## amorphous Y90B10 oxynitride with 77% N
ML-r2SCAN+rVV10 results
remark: a learned potential made the glass
mass density: 4.93 g/cm³

## Ca4MgCoRh2O9 (Cc)
ML-DFT-r2SCAN results
shear modulus μ: 63 GPa

## As2 Mg2 Sr1 (#164), La_Sr, at the defect's most favorable μ limit
ML-r2SCAN+rVV10 with HSE06 band edges results
remark: further charges may be stable
formation energy with the Fermi level at midgap: -0.34 eV

## LuFeO3 (Pnma), (012) surface
ML-DFT-r2SCAN results
specific surface energy: 1.50 J/m²